Estimates from a network trained on simulations for known or invented materials (not first-principles results):

| Crystal | Symmetry | Case | Theory | Remark | Result |
|---|---|---|---|---|---|
| F-43m gallium phosphide (111)B contacted by Fm-3m PtIn2(111) | - | - | ML-r2SCAN+rVV10 with HSE06 band edges | this method failed a lab check | electron barrier 1.6 eV |
| RuNi2Zn7 | I4/mmm | - | ML-r²SCAN | - | shear modulus 50 GPa |
| Ba3CaSi2 | Ibam | Al on Si's site | ML-HSE06 | further charges may be stable | transition level above valence band (+1/0) 0.1 eV |
| HfOs–diamond(111) interface | - | - | ML-r2SCAN with HSE06 band edges | this method failed a lab check | electron barrier 4.2 eV |